1. rhombohedral BF2NO3Zn4 [R3m]: ML-DFT-r2SCAN effective hole mass 2.51 m₀
2. orthorhombic Ba2TaAs3 (barium tantalum arsenide) [Cmce]: ML-r2SCAN+rVV10 effective hole mass 0.65 m₀
3. Sr4RhO6 [R-3c]: ML-DFT-r2SCAN effective hole mass 2.78 m₀
4. La2S2I2NF9 [P-4m2]: ML-r2SCAN+rVV10 effective hole mass 2.80 m₀
5. triclinic C16H14I4O2S [P-1]: ML-r2SCAN+rVV10 effective hole mass 4.7 m₀
6. monoclinic O6Sb2Sr [C2/c]: ML-DFT-r2SCAN effective hole mass 3.01 m₀
7. trigonal Ge2O13RhTa3 [P321]: ML-DFT-r2SCAN effective hole mass 8.4 m₀
8. RbBa4SrIn5Te13 [P21]: ML-r2SCAN+rVV10 effective hole mass 1.00 m₀